| crystal | symmetry | case | theory | remark | result |
|---|---|---|---|---|---|
| hexagonal MoS$_2$(0001) covered by TaN(11$\bar{2}$0) [P$\bar{6}$2m] | - | - | ML-r²SCAN+rVV10 with HSE06 band edges | this method failed a lab check | electron barrier 1.16 eV |
| hexagonal Ni$_3$GaGe$_2$ (0001) surface | P6/mmm, No. 191 | - | an ML model of the study of adsorption in HSE06 (starting from r²SCAN's structures) | - | adsorption energy of CO by HSE06 -1.49 eV |
| monoclinic CeNiSb$_2$ | P2$_1$/m, No. 11 | - | ML-hybrid DFT (HSE06) | - | estimated band gap 0.00 eV |
| tetragonal Ba$_4$Bi$_2$N (112) surface | I4/mmm, No. 139 | - | ML-DFT (r2SCAN) | - | work function 2.57 eV |
| triclinic Ca$_4$P$_6$O$_{19}$ | P$\bar{1}$, No. 2 | N on the O site | ML-DD-RSH-CAM | further charges may be stable | transition level above valence band (0/-1) 3.56 eV |
| trigonal P$_2$SnO$_6$ | P$\bar{3}$1c, No. 163 | - | ML-r²SCAN+rVV10 | - | estimated band gap 4.22 eV |
| V$_2$C on top of β-Ga$_2$O$_3$(100) | - | - | ML-DFT (r2SCAN) | - | interface energy 0.39 J/m² |
| monoclinic Cd3Os2RuCl18 | Cm, no. 8 | - | ML-r²SCAN+rVV10 | - | mean electron effective mass 13.6 electron masses |
| amorphous Ge21Sb4Si75 | - | - | an ML model of a learned potential | - | density 4.09 g/cm³ |
| I-42d MgGeAs2(001) on P63mc ZnO(11-20) | - | - | ML-r²SCAN+rVV10 | this method failed a lab check | work of separation 1.48 J/m² |
| GaP/AlP$_{0.25}$As$_{0.75}$ on GaAs$_{0.25}$P$_{0.75}$(001) | - | - | ML-HSE06 + SOC | this method failed a lab check | hole barrier from the first layer into the second 0.12 eV |
| Ru(0001)–Ta-terminated Ta$_2$B(001) interface | - | - | ML-r²SCAN+rVV10 | this method failed a lab check | work of separation 5.88 J/m² |
| Pa2CuRh3 | Pmm2 | - | ML-DFT (r2SCAN) | - | estimated band gap 0.00 eV |
| KLaMo2O8 | P-3m1 | - | ML-DFT (r2SCAN) | - | hole mass 5.1 m_e |
| tetragonal ordered HfSn$_{0.75}$Ge$_{0.25}$O$_4$ | I4$_1$/a, No. 88 | - | ML-DFT (r2SCAN) | - | shear modulus 64 GPa |
| Ba2TiCdF9 | P1 | - | ML-PBEsol+U | without LO-TO splitting | highest zone-center phonon frequency 534 cm⁻¹ |
| tetragonal TiPd$_5$Se (113) surface | P4/mmm, No. 123 | - | ML-BEEF-vdW, on RPBE's structures | - | adsorption energy of H by BEEF-vdW -0.46 eV |
| BaGeO$_3$/YScO$_3$ on SrTiO$_3$(001) | - | - | an ML model of a dielectric-dependent hybrid + SOC | this method failed a lab check | hole barrier from the first layer into the second 0.04 eV |
| orthorhombic Ca$_2$HgAs$_2$ | Ibam, No. 72 | - | ML-DFT (r2SCAN) | - | shear modulus 23.3 GPa |
| tetragonal Cu$_2$MgSiAs$_4$ | P4$_1$2$_1$2, No. 92 | - | ML-HSEsol | - | estimated band gap 1.17 eV |
| CaMn2Sb2 | P-3m1 | (20-21) surface, from the bulk band edges | ML-hybrid DFT (HSE06) | - | ionization potential 4.08 eV |
| non-crystalline Y–Si–N (45 at.% Y, 35 at.% Si and 20 at.% N, 2.293 g/cc) | - | - | ML-r²SCAN+rVV10 | a learned potential made the glass | Young's modulus 100 GPa |
| Al$_{0.8125}$In$_{0.1875}$As/Hg$_{0.1875}$Cd$_{0.8125}$S$_{0.8125}$Te$_{0.1875}$ on InP(001) | - | - | ML-HSE06 + SOC | this method failed a lab check | hole barrier from the first layer into the second 0.42 eV |
| orthorhombic Pt$_2$Ba$_3$Cu$_3$Au$_{15}$ | Pmmn, No. 59 | - | ML-r²SCAN+rVV10 | - | bulk modulus 112 GPa |
| orthorhombic Zr$_6$InRh$_3$ | Cmcm, No. 63 | - | ML-DFT (r2SCAN) | - | estimated band gap 0.00 eV |
| Imma BaPbO3(121) on P3221 SiO2(10-10) | - | - | ML-r²SCAN+rVV10 with HSE06 band edges | - | valence offset (film less substrate) 1.88 eV |
| Ag3VSe4 | P-43n | - | ML-DFT (r2SCAN) | - | mean electron effective mass 5.4 electron masses |
| solid solution of niobium in aluminum at a temperature of 800 K | - | - | ML-DFT (r2SCAN) | - | free energy of segregation to grain boundaries -0.36 eV |
| tetragonal MgGaAlO$_4$ | P4$_1$22, No. 91 | Ga vacancy defect | an ML model of the study of a defect (r²SCAN, against HSE06's band edges, with one trapped carrier's self-interaction removed) | further charges may be stable | defect's formation energy in mid-gap, under the growth that favours it 4.70 eV |
| CeNpAgBi3S3O5 | C2/m | - | ML-DFT (r2SCAN) | - | shear modulus 30.0 GPa |
| monoclinic KMn$_8$SiC$_2$O$_{23}$ | C2, No. 5 | - | ML-r²SCAN+U and HSE06 | - | electronic permittivity 4.44 |
| monoclinic Li$_3$TcI$_7$ | Cm, No. 8 | - | ML-r²SCAN+rVV10 | - | hole mass 1.60 m_e |